Estimates for ideal, clean interfaces

Calculations on Fm-3m BaO (100)/P63mc PbI2 (0001) with ML-r²SCAN+rVV10 yield a work per unit area to separate the interface into two free surfaces of 0.25 J/m2. Calculations on Cmcm YGe (010)/Fd-3m Si (111) with ML-r²SCAN+rVV10 (remark: this method failed a lab check: work of separation) yield a work per unit area to separate the interface into two free surfaces of 2.39 J/m2. Calculations on P4132 Ta3Al2C (110)/Pm-3m CuAu3 (110) with ML-r²SCAN+rVV10 yield a work per unit area to separate the interface into two free surfaces of 4 J/m2. With ML-r²SCAN+rVV10, we obtain for Pm-3m ScPt3 (100)/Fm-3m Ir (111) a work per unit area to separate the interface into two free surfaces of 4.54 J/m2. Calculations on P6/mmm MgB2 (10-11)/Fm-3m NaCl (110) with ML-r²SCAN+rVV10 (remark: this method failed a lab check: work of separation) yield a work per unit area to separate the interface into two free surfaces of 0.47 J/m2. With ML-r²SCAN+rVV10, we obtain for Fm-3m ThN (111)/Fm-3m Mg2Ge (110) (remark: this method failed a lab check: work of separation) a work per unit area to separate the interface into two free surfaces of 1.87 J/m2. Calculations on P-3m1 Sb2Te (0001)/P63/mmc Zr (0001) with ML-r²SCAN+rVV10 yield a work per unit area to separate the interface into two free surfaces of 1.94 J/m2. With ML-r²SCAN+rVV10, we obtain for Fd-3m ScNi2 (111)/Fm-3m Li3Sb (111) (remark: this method failed a lab check: work of separation) a work per unit area to separate the interface into two free surfaces of 1.68 J/m2. Calculations on P-3m1 CaMg2N2 (0001)/F-43m CdTe (110) with ML-r²SCAN+rVV10 yield a work per unit area to separate the interface into two free surfaces of 0.54 J/m2. Calculations on P63/mmc Ru(10-10) on P6/mmm HfB2(11-20) with ML-r²SCAN+rVV10 yield a work per unit area to separate the interface into two free surfaces of 4.86 J/m2. With ML-r²SCAN+rVV10, we obtain for Fm-3m VH2 (111)/Fm-3m NiSi2 (111) a work per unit area to separate the interface into two free surfaces of 1.69 J/m2. Calculations on I-42d CuGaS2 (101)/Pnma CaSnO3 (001) with ML-r²SCAN+rVV10 yield a work per unit area to separate the interface into two free surfaces of 1.32 J/m2. With ML-r²SCAN+rVV10, we obtain for R-3 Mo3Te4 (11-20)/Fm-3m MnO (100) (remark: this method failed a lab check: work of separation) a work per unit area to separate the interface into two free surfaces of 0.54 J/m2. Calculations on Fm-3m CoSi2 (110)/P-3m1 Ti2O (01-11) with ML-r²SCAN+rVV10 yield a work per unit area to separate the interface into two free surfaces of 3.46 J/m2. With ML-r²SCAN+rVV10, we obtain for P63/mmc Cr2AlC (0001)/Fm-3m Ca (111) a work per unit area to separate the interface into two free surfaces of 2.49 J/m2. With ML-r²SCAN+rVV10, we obtain for I4/mmm NbPd3 (101)/Fm-3m CoSi2 (110) a work per unit area to separate the interface into two free surfaces of 3.84 J/m2. Calculations on P63/mmc Mg (0001)/Fm-3m TbAs (100) with ML-r²SCAN+rVV10 yield a work per unit area to separate the interface into two free surfaces of 1.1 J/m2. Calculations on Fm-3m TiC (100)/I4/mmm MoSi2 (110) with ML-r²SCAN+rVV10 yield a work per unit area to separate the interface into two free surfaces of 2.84 J/m2. With ML-r²SCAN+rVV10, we obtain for I-42m Cu2CdGeSe4 (001)/P-4m2 InGaP2 (001) [zincblende (100)] a work per unit area to separate the interface into two free surfaces of 1.18 J/m2. Calculations on Cmcm YGe3 (001)/P4/mbm YB4 (100) with ML-r²SCAN+rVV10 yield a work per unit area to separate the interface into two free surfaces of 2.36 J/m2. With ML-r²SCAN+rVV10, we obtain for Fm-3m Pb (100)/P-31m CdAs2O6 (10-10) (remark: this method failed a lab check: work of separation) a work per unit area to separate the interface into two free surfaces of 1 J/m2. Calculations on Pm-3m PrMg (110)/P21/c Pb2O3 (100) with ML-r²SCAN+rVV10 (remark: this method failed a lab check: work of separation) yield a work per unit area to separate the interface into two free surfaces of 3.35 J/m2. With ML-r²SCAN+rVV10, we obtain for Fm-3m PtIn2 (111)/I41md NbP (001) a work per unit area to separate the interface into two free surfaces of 2.81 J/m2.